Values estimated by a neural network for known or invented materials:

With ML-DFT-r2SCAN, we obtain for the (010) surface of Sr4InIrO8 [Cmmm] (from the bulk band edges) an ionization energy of 3.09 eV.

With ML-DFT-HSE06, we obtain for a tetragonal CH5B9Br5Cs(301) slab [P4/nmm, no. 129] (from the bulk band edges) an ionization energy of 6.95 eV.

Calculations on the (10-10) surface of Sm3CuGeS7 [P63] (from the bulk band edges) with ML-DFT-r2SCAN (remark: 4f levels left out) yield an ionization energy of 5.66 eV.

With ML-DFT-HSE06, we obtain for the (010) surface of Ca2VO4 [Pbam] (from the bulk band edges) an ionization energy of 4.22 eV.